Output of a DFT surrogate for real and hypothetical materials.

Calculations on the In₀.₄₃₇₅Al₀.₅₆₂₅As₀.₄₃₇₅Sb₀.₅₆₂₅/AlAs₁₋ₓSbₓ (x = 0.875) heterojunction, pseudomorphic on In₀.₆₈₇₅Al₀.₃₁₂₅Sb(001) with ML-HSE06 + SOC (remark: this method failed a lab check) yield a ΔE_v (In₀.₄₃₇₅Al₀.₅₆₂₅As₀.₄₃₇₅Sb₀.₅₆₂₅ relative to AlAs₀.₁₂₅Sb₀.₈₇₅) of 0.03 eV.
Calculations on cubic perovskite-structured KMgF₃(110) covered by Pd(001) with ML-r²SCAN+rVV10 with HSE06 band edges yield a Schottky barrier height for electrons of 4.01 eV.
With ML-r2SCAN, we obtain for an amorphous SiO₂/HfO₂ gate stack with 75% Ho–25% Te oxide dipole layer (remark: a learned potential made the glass; this method failed a lab check; the HfO2 is largely crystalline) a V_th shift of -0.391 V.
With ML-r²SCAN+D3, we obtain for melt-quenched amorphous Al₁₅S₈₅ (at.%) (remark: a learned potential made the glass) a ΔE_form of -0.27 eV per atom.
With ML-r2SCAN, we obtain for NaPt₂Zn₃ in P6/mmm a bulk modulus of 107 GPa.
With ML-HSE06, we obtain for amorphous La62Si38 oxynitride with 17% N (remark: a learned potential made the glass) a predicted bandgap with tail states of 4.37 eV.
With ML-r2SCAN, we obtain for TiTcAuGe in F-43m a ΔH_f of -0.21 eV per atom.
With ML-r2SCAN, we obtain for crystalline Al₃NbN₄/a-Al₂O₃ (remark: a learned potential made the glass) an unrelaxed work of separation of 2.36 J m-2.
Calculations on the Cd₀.₇₅Mg₀.₂₅S₀.₅Se₀.₅/InₓAl₁₋ₓAs (x = 0.375) heterojunction, pseudomorphic on InP(001) with ML-HSE06 + SOC (remark: this method failed a lab check) yield a ΔE_c (In₀.₃₇₅Al₀.₆₂₅As relative to Cd₀.₇₅Mg₀.₂₅S₀.₅Se₀.₅) of 0.55 eV.
With ML-r²SCAN+rVV10, we obtain for Pb₂YBr₂F₅ in C2/m a predicted E_gap of 3.79 eV.
Calculations on melt-quenched amorphous Si₀.₈₂Ti₀.₀₇Sc₀.₀₆Al₀.₀₅O₁.₀₃N₀.₆₁ with ML-r2SCAN (remark: a learned potential made the glass) yield a ΔE_form of -2.20 eV per atom.
Calculations on CuNi₃O₆ in P1 with ML-r2SCAN yield a shear modulus of 68 GPa.
Calculations on Ba₂Zn₂Si in C2/m with ML-r2SCAN yield a predicted E_gap of 0.00 eV.
Calculations on CsK2NiF5 in P4/mbm with ML-HSE06 yield an ε_∞ of 2.16.
With ML-r²SCAN+rVV10, we obtain for InAl₂AsTe₂ in I-4m2 a m_h* of 0.44 mₑ.
With ML-r2SCAN, we obtain for La₆Co₂In in Immm a shear modulus of 15.5 GPa.
Calculations on crystalline PtMoC₂/a-Al₂O₃, with 2 O/nm² at the interface with ML-r2SCAN (remark: a learned potential made the glass; this method failed a lab check) yield an eWF of 4.68 eV.
Calculations on Ag₂F(10-10) (P-3m1) on a BiPO₄(0001) (P3₁21) substrate with ML-r²SCAN+rVV10 (remark: this method failed a lab check) yield a work of separation of 1.03 J m-2.
With ML-r²SCAN+rVV10, we obtain for Nb₅In₂ in I4/mmm a predicted E_gap of 0.00 eV.
With an ML model of a dielectric-dependent hybrid + SOC, we obtain for the PbHfₓGe₁₋ₓO₃ (x = 0.25)/SrTiO₃ heterojunction, pseudomorphic on NaNbO₃(001) (remark: this method failed a lab check) a ΔE_v (PbHf₀.₂₅Ge₀.₇₅O₃ relative to SrTiO₃) of 0.59 eV.
With ML-HSE06, we obtain for C on O's site in MgP2O6 in Pbcn (remark: further charges may be stable) a (+1/0) thermodynamic transition level above the valence band edge of 2.78 eV.
With ML-r²SCAN+rVV10, we obtain for the MgCdHg₂S₄(102) surface in I-42m an ionisation energy of 6.20 eV.
Calculations on GaN(110) (F-43m) on a WC(11-20) (P-6m2) substrate with ML-r²SCAN+rVV10 (remark: this method failed a lab check) yield a work of separation of 3.24 J m-2.
Calculations on melt-quenched amorphous Hf₀.₃₅Si₀.₃₄Ge₀.₃₁O₀.₈N₀.₈ with ML-r²SCAN with HSE06's shift (remark: a learned potential made the glass; this method failed a lab check) yield a predicted Tauc bandgap E_g of 3.77 eV.